amorphous As21Sb34Se28Te17
functional: an ML model of a learned potential
density ρ: 5.39 g/cm^3

orthorhombic V3Fe2Sn6O23 in Amm2, neutral Vac(V) center, V-rich
functional: ML-r²SCAN
formation enthalpy: 12.64 eV